Properties predicted by machine learning for possibly hypothetical materials.

| Formula | Symmetry | System | Functional | Remark | Ionization energy [eV] |
|---|---|---|---|---|---|
| Pu2Si2O7 | C2/m | (001) surface, from the bulk band edges | ML-DFT (r2SCAN) | - | 4.70 |
| trigonal LiURuO6(21-30) | P-31c | from the bulk band edges | ML-hybrid DFT (HSE06) | - | 7.76 |
| triclinic Li2BeGa6Si4S19(-113) | P-1 | from the bulk band edges | ML-hybrid DFT (HSE06) | - | 7.18 |
| GaVO4 | I-4 | (210) surface, from the bulk band edges | ML-hybrid DFT (HSE06) | - | 9.85 |
| monoclinic ZrTi2As2PO12(010) | C2/m | from the bulk band edges | ML-r2SCAN+U | - | 5.62 |
| orthorhombic BaSi2O5 (barium disilicate) | Cmce | (112) face, from the bulk band edges | ML-DFT (r2SCAN) | - | 6.47 |
| tetragonal Li2BeZnGa2As4(113) | P-4m2 | from the bulk band edges | ML-r2SCAN+rVV10 | - | 4.46 |
| orthorhombic SrMg4O5(190) | Cmcm | from the bulk band edges | ML-hybrid DFT (HSE06) | - | 5.02 |
| orthorhombic Pb2TcO4(010) | C222 | from the bulk band edges | ML-r2SCAN+U | - | 4.22 |
| C12H6KN4O2Al | P21/m | (001) surface, from the bulk band edges | ML-hybrid DFT (HSE06) | - | 6.19 |
| rhombohedral ScAgTeS(0001) | R-3m | from the bulk band edges | ML-hybrid DFT (HSE06) | - | 5.17 |
| tetragonal ThMgPN(001) | P4/nmm | from the bulk band edges | ML-DFT (r2SCAN) | - | 4.24 |
| triclinic Ca2HfCu3BS7(10-1) | P-1 | from the bulk band edges | ML-hybrid DFT (HSE06) | - | 5.61 |
| Nd2NiPtO6 | P21/c | (011) surface, from the bulk band edges | ML-hybrid DFT (HSE06) | 4f levels left out | 5.04 |
| orthorhombic SrMgIn2O5(201) | Pbam | from the bulk band edges | ML-DFT (r2SCAN) | - | 5.64 |
| CdSO3 | P21/c | (112) surface, from the bulk band edges | ML-hybrid DFT (HSE06) | - | 7.83 |
| BaCa2Mg3As3F3 | P-1 | (010) surface, from the bulk band edges | ML-hybrid DFT (HSE06) | - | 3.83 |
| NaGaTe2 | I4/mcm | (110) surface, from the bulk band edges | ML-hybrid DFT (HSE06) | - | 4.19 |
| monoclinic BVO4(101) | P21/m | from the bulk band edges | ML-hybrid DFT (HSE06) | - | 9.47 |
| tetragonal FrNaH2(001) | P4/nmm | from the bulk band edges | ML-DFT (r2SCAN) | - | 3.19 |
| triclinic Sc3AlO6(011) | P-1 | from the bulk band edges | ML-DFT (r2SCAN) | - | 7.05 |
| tetragonal LaCeO2Te(110) | I4mm | from the bulk band edges | ML-DFT (r2SCAN) | - | 2.85 |
| trigonal MoMn(SeO4)2(0001) | P-3m1 | from the bulk band edges | ML-hybrid DFT (HSE06) | - | 7.01 |
| monoclinic Cd2NiTeO6(11-1) | P21/c | from the bulk band edges | ML-DFT (r2SCAN) | - | 6.56 |